Surrogate-model predictions

Calculations on a LaYO$_3$ (100)/SiSe$_2$ (010) junction with ML-predicted r2SCAN+rVV10 yield a work of separation of 0.37 J m⁻².
With ML-predicted r2SCAN+rVV10, we obtain for a Ta$_2$Ni (211)/Zr$_5$Al$_3$C (10$\bar{1}$1) junction a work of separation of 4.24 J m⁻².
Calculations on a Pd (111)/ZrRu (111) junction with ML-predicted r2SCAN+rVV10 yield a work of separation of 4.35 J m⁻².
With ML-predicted r2SCAN+rVV10, we obtain for a HfSi$_2$ (021)/Ir (100) junction a work of separation of 5.17 J m⁻².
With ML-predicted r2SCAN+rVV10, we obtain for a ZrW$_2$ (100)/NdOCl (001) junction (remark: this method failed a lab check: work of separation) a work of separation of 0.81 J m⁻².